{"compound": "Sc₃NiC₄", "space_group": "No. 71", "system": "(112) surface", "method": "ML-DFT (r2SCAN)", "surface energy γ [J m⁻²]": 1.6}
{"compound": "BaPd₂In", "space_group": "No. 62", "system": "neutral indium-site vacancy, In-rich", "method": "ML-DFT (r2SCAN)", "formation energy E_f [eV]": 1.9}